Estimates, from a fitted model

Similarly, the ML-estimated energy of formation of Li3CoI6 (space group C2/c, #15) is -1.0 eV/atom.
ML-estimated formation enthalpy per atom [Eu3TaO7 (P-1, #2)] = -3.40 eV/atom
ScRh2 features an ML-estimated enthalpy of formation from the elements of -0.77 eV/atom.
The ML-estimated formation enthalpy of Sc2Al3Fe is -0.36 eV/atom (room temperature).